Approximate values from a learned model for materials that may not exist (not first-principles results).

Task: estimate the ML-DFT (r2SCAN) result for Ba3Zn2Sn3 (Cmcm).
Answer: plasma frequency ω_p 1.0 eV

Task: estimate the ML-DFT (r2SCAN) result for HfIr7Pd8O32 (C2/c).
Answer: plasma frequency ω_p 1.0 eV

Task: estimate the ML-DFT (r2SCAN) result for CaTiSb3 (Pbcm).
Answer: plasma frequency ω_p 3.1 eV

Q: What does ML-r2SCAN+rVV10 give for Ba3Pt2V2As4 (P-3m1)?
A: The plasma frequency ω_p is 1.9 eV.

Task: estimate the ML-DFT (r2SCAN) result for LaScIr2Al (I-4m2).
Answer: plasma frequency ω_p 3.7 eV

Task: estimate the ML-DFT (r2SCAN) result for Ga2ZnSn3 (Fmmm).
Answer: plasma frequency ω_p 8.9 eV

Q: What does ML-DFT (r2SCAN) give for Y3Pd3Al2 (I4mm)?
A: The plasma frequency ω_p is 3.0 eV.

Q: What does ML-DFT (r2SCAN) give for LuV2Fe10 (Immm)?
A: The plasma frequency ω_p is 3.0 eV.

Q: What does ML-DFT (r2SCAN) give for Hf16Zn8In9Mo2Pd3 (P3)?
A: The plasma frequency ω_p is 1.9 eV.

Q: What does ML-DFT (r2SCAN) give for HfPd4C (F-43m)?
A: The plasma frequency ω_p is 2.6 eV.

Q: What does ML-DFT (r2SCAN) give for HfV2Ge (Cmcm)?
A: The plasma frequency ω_p is 2.8 eV.

Q: What does ML-DFT (r2SCAN) give for K3Sr2Al45Co10 (Cm)?
A: The plasma frequency ω_p is 2.2 eV.

Q: What does ML-r2SCAN+rVV10, from the Fermi surface give for Ti2AlB6 (P6/mmm)?
A: The average plasma frequency is 4.5 eV.

Q: What does ML-r2SCAN+rVV10 give for Y2Tm3Sc6Sb9 (P-6m2)?
A: The plasma frequency ω_p is 2.8 eV.

Task: estimate the ML-DFT (r2SCAN) result for Hf3Sc3PdSb2 (P1).
Answer: plasma frequency ω_p 2.2 eV

Q: What does ML-DFT (r2SCAN) give for NaYPt6Au2B2 (P6/mmm)?
A: The plasma frequency ω_p is 4.2 eV.

Task: estimate the ML-DFT (r2SCAN) result for Nb6WFe (I4/mmm).
Answer: plasma frequency ω_p 5.2 eV

Q: What does ML-DFT (r2SCAN) give for Zr3NbCu2 (P4/mmm)?
A: The plasma frequency ω_p is 4.2 eV.

Q: What does ML-r2SCAN+rVV10 give for Sr8Co5Se (I-4)?
A: The plasma frequency ω_p is 1.2 eV.

Q: What does ML-DFT (r2SCAN) give for Sc3Nb5Zn3Co15 (P-1)?
A: The plasma frequency ω_p is 1.9 eV.

Q: What does ML-r2SCAN+rVV10 give for LiZrNTe (P3m1)?
A: The plasma frequency ω_p is 1.7 eV.

Q: What does ML-DFT (r2SCAN) give for YLaNi2Al4 (Amm2)?
A: The plasma frequency ω_p is 3.4 eV.

Task: estimate the ML-DFT (r2SCAN) result for Mg13MnIn3Ga2 (P6_3/mmc).
Answer: plasma frequency ω_p 3.7 eV

Task: estimate the ML-DFT (r2SCAN) result for Mn15NiGe4 (P4/mmm).
Answer: plasma frequency ω_p 2.7 eV

Task: estimate the ML-DFT (r2SCAN) result for Hf3Zr3GeAsS (Pmn21).
Answer: plasma frequency ω_p 2.7 eV

Q: What does ML-r2SCAN, from the Fermi surface give for MnTa2Si (P6_3/mmc)?
A: The average plasma frequency is 2.7 eV.

Task: estimate the ML-DFT (r2SCAN) result for Mn6Cr6Co2IrRh (Cmc2_1).
Answer: plasma frequency ω_p 2.1 eV

Task: estimate the ML-DFT (r2SCAN) result for Ca4AuSn3 (Pmm2).
Answer: plasma frequency ω_p 2.8 eV

Task: estimate the ML-DFT (r2SCAN) result for Ni6AsC (Amm2).
Answer: plasma frequency ω_p 3.4 eV

Task: estimate the ML-DFT (r2SCAN) result for SrPt2O4 (I4_1/a).
Answer: plasma frequency ω_p 2.2 eV

Task: estimate the ML-DFT (r2SCAN) result for Ba2PdAu (Fm-3m).
Answer: plasma frequency ω_p 4.6 eV

Task: estimate the ML-DFT (r2SCAN) result for RhIrIn2 (Pmmm).
Answer: plasma frequency ω_p 5.2 eV